Learned estimates of DFT results (not calculations):

We ran ML-r2SCAN+U on Sr2Ga2O5 [Pbam, orthorhombic] and found that its hole mass (along c) is 1.5 m_e.
We ran ML-r2SCAN+U on Cu2MoO5 [I4/m, tetragonal] and found that its hole mass (along c) is 6 m_e.
We ran ML-r2SCAN on Ca2LaTaN4 [Pmn21, orthorhombic] and found that its hole mass (along c) is 2.2 m_e.
We ran ML-r2SCAN on Ca3Sc2Al2CdO10 [C2/m, monoclinic] and found that its hole mass (along c) is 1.9 m_e.
When BaGeTe2 [Pmc21, orthorhombic] is calculated with ML-r2SCAN, the hole mass (along c) is 1.1 m_e.
We ran ML-r2SCAN on Sr6P3N [R-3c, rhombohedral] and found that its hole mass (along c) is 2.8 m_e.
We ran ML-r2SCAN on FrYF4 [Cmcm, orthorhombic] and found that its hole mass (along c) is 8 m_e.
We ran ML-r2SCAN on NaAg(NO2)2 [Fdd2] and found that its hole mass (along c) is 5 m_e.
When Li2SrSe2 [P-3m1, trigonal] is calculated with ML-r2SCAN+rVV10, the hole mass (along c) is 0.9 m_e.
When CsTlMo2H4Cl16 [Cmm2] is calculated with ML-r2SCAN+U+rVV10, the hole mass (along c) is 8 m_e.
We ran ML-r2SCAN+rVV10 on rubidium tetraselenotungstate [Pnma, orthorhombic] and found that its hole mass (along c) is 2.5 m_e.
When LaBiOS2 [C2/m, monoclinic] is calculated with ML-r2SCAN+rVV10, the hole mass (along c) is 2.4 m_e.
We ran ML-r2SCAN+rVV10 on Na3I2Cl [P3m1, trigonal] and found that its hole mass (along c) is 12 m_e.
We ran ML-r2SCAN on CuMg14NiO16 [P4/mmm, tetragonal] and found that its hole mass (along c) is 2.7 m_e.
We ran ML-r2SCAN+rVV10 on Sr9LaBi3Sb4 [P-1, triclinic] and found that its hole mass (along c) is 0.7 m_e.
When Li3SbTe4 [Pmn21, orthorhombic] is calculated with ML-r2SCAN+rVV10, the hole mass (along c) is 1.2 m_e.
When Ba14H12InN5O8 [Aea2, orthorhombic] is calculated with ML-r2SCAN+rVV10, the hole mass (along c) is 4 m_e.
When MgPtTeO6 [P-31c, trigonal] is calculated with ML-r2SCAN+U, the hole mass (along c) is 2.4 m_e.
We ran ML-r2SCAN on Y4TiSi2O9Br6 [Cmcm, orthorhombic] and found that its hole mass (along c) is 1.6 m_e.
When Tl2ZrBr6 [P-31m, trigonal] is calculated with ML-r2SCAN+rVV10, the hole mass (along c) is 0.7 m_e.
When Sc2GeSe4 [Pnma] is calculated with ML-r2SCAN, the hole mass (along c) is 1.1 m_e.
We ran ML-r2SCAN on K7Tm4Si4SbO16F6 [P2] and found that its hole mass (along c) is 5 m_e.
We ran ML-r2SCAN on BaHf4N6 [Cmcm, orthorhombic] and found that its hole mass (along c) is 2.5 m_e.
When KGdOF2 [Pnma, orthorhombic] is calculated with ML-r2SCAN, the hole mass (along c) is 11 m_e.
When Ca2MnCl6 [Pnnm, orthorhombic] is calculated with ML-r2SCAN+U+rVV10, the hole mass (along c) is 8 m_e.
When TlFe(NbO4)2 [P6222, hexagonal] is calculated with ML-r2SCAN+U, the hole mass (along c) is 4 m_e.
We ran ML-r2SCAN on ZnInCrSe4 [Imma, orthorhombic] and found that its hole mass (along c) is 1.2 m_e.
We ran ML-r2SCAN on Sr3CdGe2IrO13 [Cmmm] and found that its hole mass (along c) is 4 m_e.
When ZnAlCrS4 [Imma, orthorhombic] is calculated with ML-r2SCAN+U, the hole mass (along c) is 1.9 m_e.
We ran ML-r2SCAN on Ba14Na2Cu21Te2O40 [P-1, triclinic] and found that its hole mass (along c) is 4 m_e.
We ran ML-r2SCAN+rVV10 on Sn2O3 [Cmcm] and found that its hole mass (along c) is 0.7 m_e.
When RbH2SeI [Pmma, orthorhombic] is calculated with ML-r2SCAN+rVV10, the hole mass (along c) is 2.9 m_e.